# Approximate values from a learned model for materials that may not exist

ML-r2SCAN+rVV10 gives 2L-Fe2Te2Se (remark: this method failed a lab check) a separation work of 0.34 J/m².